## Rb$_{2}$As$_{2}$Sb$_{2}$O (C2/m)
ML-r2SCAN+rVV10 results
cohesive energy with spin-orbit coupling: 3.05 eV/atom

## Sc$_{2}$TaB$_{6}$ (P6$_{3}$cm)
ML-DFT (r2SCAN) results
resistivity times mean free path along best axis: 12.7 ×10⁻¹⁶ Ω m²

## Y2BCuO6 (P-1)
ML-r2SCAN+U shifted to the HSE06 gap results
refractive index at long wavelengths: 2.19

## L12 HfIr$_{3}$(100) contact on defect chalcopyrite ZnIn$_{2}$Se$_{4}$(001), lattice match 2
ML-r2SCAN+rVV10 with HSE06 band edges results
remark: this method failed a lab check
hole barrier: 1.09 eV

## NaFe$_{2}$NiP$_{5}$ (P-3m1)
ML-DFT (r2SCAN) results
elastic constant (C33): 147 GPa

## Hf$_{2}$Ta$_{4}$C$_{5}$ (C2)
ML-DFT (r2SCAN) results
permittivity at 633 nm (ε1): 3.7

## BaNb2S6 (C2221)
ML-r2SCAN shifted to the HSE06 gap results
refractive index at 589 nm: 3.74

## Ba$_{3}$Mg$_{3}$AuGa$_{2}$ (Pnma)
ML-DFT (r2SCAN) results
unscreened plasma energy of free electrons: 2.31 eV